These calculated values have been blurred a little, so none is exact.

Here the barrier to migration along the (0 0 1) plane for interstitial zirconium diffusion in wurtzite AlN (q=+4) (remark: In r2SCAN a form with the displaced host atom further from the guest, or the host further rearranged, lies up to 0.6 eV below the lowest compact form) is given by approximate HSE06 hybrid DFT as 1.6 eV.
The E_mig along [0 0 1] for interstitial boron diffusion in rutile SnO₂ (q=+3), according to approximate HSE06 hybrid DFT, is about 0.71 eV.
For interstitial gallium diffusion in rutile GeO₂ (q=+3), the E_mig along [0 0 1] at the approximate HSE06 hybrid DFT level of theory is 0.46 eV.
Method: approximate HSE06 hybrid DFT; property: Em (3D); structure: Co migration by the interstitial mechanism in GaAs (F-43m, zinc-blende, charge +1, unpaired electrons: 2) (remark: The search reached its limit of time before it had tried every likely hop, so a lower path is likelier than usual); value: 0.45 eV.
In the case of interstitial bromine diffusion in cuprite Cu₂O (q=-1) (remark: The lowest form's or the saddle's largest moves, in the smaller cell and then in HSE06, add up to over 0.8 Å, so HSE06's value is less sure), the Em (3D) from approximate r2SCAN meta-GGA is about 0.35 eV.
With the approximate r2SCAN meta-GGA functional, the Em (3D) for C migration by the vacancy mechanism in Ge (Fd-3m, diamond-cubic, on Ge's site, paired with a vacancy of Ge, charge 0) (remark: The final single points moved r2SCAN's barrier by -0.16 eV, so it depends on the k-points, or on which electronic state a run finds; At the lowest form or the saddle a carrier is only weakly bound, and spreads over much of the supercell) works out to 2.06 eV.
The Em (3D) that approximate HSE06 hybrid DFT assigns to interstitial vanadium diffusion in 3C-SiC (q=+2, unpaired electrons: 3) (remark: If the spin changes on the way, to 1 unpaired electrons, the barrier in r2SCAN could be as low as 2.49 eV; If the spin changes on the way, to 1 unpaired electrons, the barrier in HSE06 could be as low as 2.58 eV) is about 2.63 eV.
This section concerns interstitial nickel diffusion in wurtzite BeO (q=0), whose barrier to migration along the (0 0 1) plane in approximate HSE06 hybrid DFT is about 0.29 eV.
Using approximate r2SCAN meta-GGA, we find that the E_mig along [1 0 0] for vacancy-assisted diffusion of substitutional sulfur on oxygen sites in polar orthorhombic HfO₂ (q=0) (remark: At the highest saddle the closed shell isn't the lowest electronic state) is about 2.79 eV.
The Em (3D) obtained with approximate r2SCAN meta-GGA for interstitial aluminum diffusion in zinc blende ZnTe (q=+1) is about 1.2 eV.
The predicted Em (3D) for interstitial hydrogen diffusion in fcc Ni, using approximate r2SCAN meta-GGA, is 0.55 eV.
Here the Em (3D) for vacancy-assisted diffusion of substitutional arsenic on carbon sites in diamond-cubic C (q=-1) (remark: r2SCAN's barrier changed by -0.77 eV from the smaller supercell to the larger, so it may not be converged in the cell's size) is given by approximate HSE06 hybrid DFT as about 8.66 eV.
For interstitial manganese diffusion in ordered crystalline InGaZnO₄ (q=+2, unpaired electrons: 5) (remark: In r2SCAN a form with the displaced host atom further from the guest, or the host further rearranged, lies up to 0.4 eV below the lowest compact form), approximate HSE06 hybrid DFT gives the E_mig along [0 1 0] as 0.7 eV.
Here the Em (3D) for vacancy-assisted diffusion of substitutional tin on tantalum sites in bcc Ta is given by approximate r2SCAN meta-GGA as about 1.60 eV.
